# Values estimated by a neural network for possibly hypothetical materials (not simulated directly)

amorphous Te65Al22Na13 oxide | ML-DFT-r2SCAN (remark: a learned potential made the glass) | ε(0) 14.9